Machine-learning estimates, not calculations

ML-HSE06 predicts that Zn at a site normally held by Ga immediately neighbouring O at an interstitial site in InGaZnO4 (space group P2/m) (an ordered alloy) has a binding energy (positive if they attract) (Zn_Ga(0) + O_i(+1) → Zn_Ga–O_i(+1)) of 0.47 eV. ML-predicted HSE06 predicts that substitutional Mg on the Mo sublattice beside Fe substituting for Mo in 2H-MoS2 (space group P63/mmc) (remark: shallow levels aren't counted) has a transition level below conduction band (-2/-3) of 0.4 eV. ML-HSE06 gives the V_O-Mn_i pair in rutile SnO2 a neutral-state association energy of 0.96 eV. ML-estimated HSE06 predicts that the P_O substitutional defect with a single Se atom replacing O as its nearest neighbour in β-Ga2O3 (space group C2/m) has a binding energy of the +1 complex of 0.78 eV. ML-HSE06 predicts that C in place of one O atom next to Fe on the Al site in sapphire (Al2O3) has a binding energy (positive if they attract) (C_O(+2) + Fe_Al(0) → C_O–Fe_Al(+2)) of 1.67 eV. ML-estimated HSE06 predicts that In substituting for Si paired with substitutional Ni on the Si sublattice in sinoite (Si2N2O) has an equilibrium binding energy at the conduction band's bottom of -1.35 eV. ML-HSE06 gives Ta on the Si sublattice with the B_Si substitutional defect as its nearest neighbour in diamond cubic Si (space group Fd-3m) a binding energy of the 0 complex of 0.62 eV. estimated HSE06 predicts that a nearest-neighbor pair of W in place of one Al atom and an In_Al substitution in wurtzite AlN (space group P63mc) has a binding energy of the complex formed via In_Al(0) + W_Al(+3) → In_Al–W_Al(+3) of -0.1 eV. ML-predicted HSE06 predicts that the B_Ti-Na_i pair in tetragonal SrTiO3 has a complex binding energy for total charge 0 of 0.48 eV. ML-HSE06 predicts that a vacancy of O next to interstitial Na in α-quartz SiO2 (space group P3221) (remark: shallow levels aren't counted) has a ε(+1/0) referenced to the valence band edge of 6.03 eV. surrogate HSE06 predicts that the nearest-neighbour configuration of Fe substituting for Hf and As substituting for O in polar orthorhombic HfO2 has an association energy for As_O(-1) + Fe_Hf(-1) → As_O–Fe_Hf(-2) of 0.49 eV. ML-HSE06 predicts that the N-on-O substitution next to a single C atom replacing O in hexagonal La2O3 (space group P-3m1) (remark: shallow levels aren't counted) has a +5/+3 thermodynamic level below the CBM of 2.77 eV.